A fitted model's guesses for possibly hypothetical materials (not simulated directly):

## gallium (010) on top of olivine-structured beryllium aluminate (100)
ML-r2SCAN+rVV10 with HSE06 band edges results
Ec − EF at the interface: 4.61 eV

## iron (110) on top of trigonal boria-structured boron oxide (01−11)
ML-r2SCAN+rVV10 with HSE06 band edges results
Ec − EF at the interface: 3.29 eV

## molybdenum (110) on top of SnO2-terminated cubic perovskite-structured barium stannate (001)
ML-r2SCAN+rVV10 with HSE06 band edges results
Ec − EF at the interface: -0.57 eV

## CuAu (101) on top of fluorite-structured cadmium fluoride (111)
ML-r2SCAN+rVV10 with HSE06 band edges results
Ec − EF at the interface: 0.71 eV

## CuZn (110) on top of Sr-terminated orthorhombic perovskite-structured strontium hafnate (010)
ML-r2SCAN+rVV10 with HSE06 band edges results
Ec − EF at the interface: 2.71 eV

## silver (001) on top of delafossite-structured copper aluminum oxide (01−12)
ML-r2SCAN+rVV10 with HSE06 band edges results
Ec − EF at the interface: 1.45 eV

## nickel monoaluminide (110) on top of lithium niobate-structured lithium tantalate (11−20)
ML-r2SCAN+rVV10 with HSE06 band edges results
Ec − EF at the interface: 1.14 eV

## potassium (110) on top of scheelite-structured calcium molybdate (112)
ML-r2SCAN+rVV10 with HSE06 band edges results
Ec − EF at the interface: 0.20 eV

## iridium (111) on top of orthorhombic perovskite-structured calcium titanate (100)
ML-r2SCAN+rVV10 with HSE06 band edges results
Ec − EF at the interface: 0.51 eV

## nickel (111) on top of spinel-structured zinc gallate (001)
ML-r2SCAN+rVV10 with HSE06 band edges results
Ec − EF at the interface: 1.24 eV

## titanium (0001) on top of rhombohedral trifluoride-structured aluminum fluoride (10−10)
ML-r2SCAN+rVV10 with HSE06 band edges results
Ec − EF at the interface: 3.32 eV

## AgMg (110) on top of scheelite-structured barium tungstate (101)
ML-r2SCAN+rVV10 with HSE06 band edges results
Ec − EF at the interface: 1.56 eV

## zirconium (0001) on top of zircon-structured yttrium phosphate (100)
ML-r2SCAN+rVV10 with HSE06 band edges results
Ec − EF at the interface: 2.86 eV

## lead (001) on top of baryte-structured barium sulfate (100)
ML-r2SCAN+rVV10 with HSE06 band edges results
Ec − EF at the interface: 3.08 eV

## In(101) on PbO(001) (litharge structure)
ML-r2SCAN+rVV10 with HSE06 band edges results
Ec − EF at the interface: 0.74 eV

## V(110) on LiNbO3(11−20) (lithium niobate structure)
ML-r2SCAN+rVV10 with HSE06 band edges results
Ec − EF at the interface: 0.71 eV

## iridium (111) on top of rhombohedral trifluoride-structured aluminum fluoride (11−20)
ML-r2SCAN+rVV10 with HSE06 band edges results
Ec − EF at the interface: 2.34 eV

## magnesium (0001) on top of titanium dioxide (001) (anatase type)
ML-r2SCAN+rVV10 with HSE06 band edges results
Ec − EF at the interface: -0.06 eV

## CuAu (101) on top of B-type pentoxide-structured tantalum pentoxide (110)
ML-r2SCAN+rVV10 with HSE06 band edges results
Ec − EF at the interface: 2.17 eV

## rhenium (0001) on top of scheelite-structured hafnium germanate (001)
ML-r2SCAN+rVV10 with HSE06 band edges results
Ec − EF at the interface: 2.11 eV

## vanadium (110) on top of Zr-terminated orthorhombic perovskite-structured strontium zirconate (101)
ML-r2SCAN+rVV10 with HSE06 band edges results
Ec − EF at the interface: 1.25 eV

## CuPd (110) on top of scheelite-structured YLF (101)
ML-r2SCAN+rVV10 with HSE06 band edges results
Ec − EF at the interface: 4.57 eV

## cobalt aluminide (110) on top of rhombohedral trifluoride-structured aluminum fluoride (01−12)
ML-r2SCAN+rVV10 with HSE06 band edges results
Ec − EF at the interface: 2.27 eV

## iridium (111) on top of sinoite-structured disilicon dinitride oxide (110)
ML-r2SCAN+rVV10 with HSE06 band edges results
Ec − EF at the interface: 4.56 eV

## nickel monoaluminide (110) on top of fluorite-structured calcium fluoride (110)
ML-r2SCAN+rVV10 with HSE06 band edges results
Ec − EF at the interface: 3.53 eV

## silver (111) on top of rock salt-structured potassium bromide (110)
ML-r2SCAN+rVV10 with HSE06 band edges results
Ec − EF at the interface: 2.35 eV

## iron (110) on top of rutile-structured tin dioxide (100)
ML-r2SCAN+rVV10 with HSE06 band edges results
Ec − EF at the interface: -0.39 eV

## TiN(001) on KCl(001) (rock salt structure)
ML-r2SCAN+rVV10 with HSE06 band edges results
Ec − EF at the interface: 1.68 eV

## rhodium (001) on top of ilmenite-structured zinc metatitanate (0001)
ML-r2SCAN+rVV10 with HSE06 band edges results
Ec − EF at the interface: 2.08 eV

## TiAl(101) on Si-ended La2SiO5(010) (X1 oxyorthosilicate structure)
ML-r2SCAN+rVV10 with HSE06 band edges results
Ec − EF at the interface: 1.58 eV

## vanadium (110) on top of scheelite-structured calcium molybdate (001)
ML-r2SCAN+rVV10 with HSE06 band edges results
Ec − EF at the interface: 0.57 eV

## cobalt aluminide (110) on top of orthorhombic perovskite-structured lanthanum indate (010)
ML-r2SCAN+rVV10 with HSE06 band edges results
Ec − EF at the interface: 1.55 eV